Surrogate-model predictions

| Compound | Space group | System | Functional | Pairing energy (energy cost of separating the pair) for Fermi level in the middle of the gap [eV] |
|---|---|---|---|---|
| monoclinic HfO2 | P2_1/c | V_Hf–V_Hf | ML-HSE06 | -1.72 |